Formula & Space group & Theory & Remark & Result \\
\hline
interface of SiGe (Ge content 28.125%) with SiGe (Ge content 56.25%), (001) orientation, at the in-plane lattice constant of Ge & - & ML-HSE06+SOC & this method failed a lab check & VBO (Si$_{0.71875}$Ge$_{0.28125}$ relative to Si$_{0.4375}$Ge$_{0.5625}$) -0.14 eV \\
interface of β-Al$_{1.5}$In$_{0.25}$Ga$_{0.25}$O$_{3}$ with β-Al$_{0.5}$In$_{0.25}$Ga$_{1.25}$O$_{3}$, (−201) orientation, at the in-plane lattice constant of β-Al$_{0.75}$Ga$_{1.25}$O$_{3}$ & - & an ML model of a dielectric-dependent hybrid+SOC & this method failed a lab check & VBO (β-Al$_{1.5}$In$_{0.25}$Ga$_{0.25}$O$_{3}$ relative to β-Al$_{0.5}$In$_{0.25}$Ga$_{1.25}$O$_{3}$) -0.34 eV \\
In(101) on Nb2C(0001) (anti-CdI2 structure) & - & ML-r2SCAN+rVV10 & this method failed a lab check & work of separation 3.12 J/m^2 \\
interface of β-Al$_{0.75}$In$_{0.25}$GaO$_{3}$ with β-(Al$_{0.625}$Ga$_{0.375}$)$_{2}$O$_{3}$, (001) orientation, at the in-plane lattice constant of β-Al$_{0.75}$Ga$_{1.25}$O$_{3}$ & - & an ML model of a dielectric-dependent hybrid+SOC & this method failed a lab check & VBO (β-Al$_{0.75}$In$_{0.25}$GaO$_{3}$ relative to β-Al$_{1.25}$Ga$_{0.75}$O$_{3}$) 0.22 eV \\
B$_{0.15}$C$_{0.05}$N$_{0.2}$H$_{0.6}$ glass (density 1.897 g/cm³) & - & ML-r2SCAN & a learned potential made the glass & static dielectric constant ε$_{0}$ 4.99 \\
Si$_{0.7}$B$_{0.24}$Mg$_{0.06}$O$_{0.99}$N$_{0.56}$ glass & - & ML-r2SCAN+rVV10 & a learned potential made the glass & formation energy -2.11 eV/atom \\
cubic KZnF$_{3}$ (110)/rhombohedral RbLuSe$_{2}$ (10-11) junction & - & ML-r2SCAN+rVV10 with HSE06 band edges & - & VBO (KZnF$_{3}$ relative to RbLuSe$_{2}$) -4.11 eV \\
Y$_{3}$Ag$_{2}$In$_{4}$ & C2/m, no. 12 & ML-r2SCAN & - & bulk modulus K 70 GPa \\